Surrogate-model predictions

ML-estimated HSE06 run on alpha-Al2O3, Ga_Al-Nb_Al complex (remark: shallow levels aren't counted) finished: distance of the +2/+1 level below the conduction band = 4.37 eV
estimated HSE06 run on beta-Si3N4, complex of substitutional Ca on the Si sublattice and the Si vacancy (remark: shallow levels aren't counted) finished: CBM-referenced depth of ε(-3/-4) = 2.57 eV
estimated DFT-HSE06 run on cubic Y2O3 in Ia-3, vacant O site adjacent to vanadium in an interstitial position (remark: shallow levels aren't counted) finished: E_CBM - E(1-/2-) = 0.08 eV
surrogate HSE06 run on wurtzite ZnO in P63mc, F interstitial directly beside a single Ag atom replacing Zn (remark: shallow levels aren't counted) finished: energy of the -1/-2 transition below the conduction band bottom = 0.64 eV
estimated HSE06 run on InGaZnO4 in P2/m, K on Ga's site next to Sr on Ga's site, an ordered alloy (remark: shallow levels aren't counted) finished: 0/-1 thermodynamic level below the CBM = 2.03 eV
ML-predicted HSE06 run on rutile titania in #136, vanadium in an interstitial position paired with Si substituting for Ti (remark: shallow levels aren't counted) finished: transition level below conduction band (+2/+1) = 0.69 eV
ML-predicted HSE06 run on wurtzite GaN, Fe_i-H_i complex (remark: shallow levels aren't counted) finished: transition level below conduction band (+2/+1) = 1.42 eV
ML-predicted HSE06 run on bixbyite In2O3 in Ia-3, nearest-neighbor pair of S on the O site and an As atom occupying an In site (remark: shallow levels aren't counted) finished: transition level below conduction band (+6/+4) = 2.2 eV